Estimates, from a fitted model

For each compound: ML-estimated fundamental band gap [eV]; ML-estimated fusion temperature [K]; ML-estimated Debye temperature [K]
In2FeSe0.3S3.7: 1.36 1336 254
CdCl1.3F0.7: 5.48 937 213
Hg3K2La16O28: 3.83 1939 326
CdCl8W: 2.84 491 156
CdKSe3Sm: 2.43 1325 184
Ag3BSe3: 1.78 834 131
Ag3Se7Sn2Sr2: 1.41 1099 176
BaO8SV2: 1.94 1302 363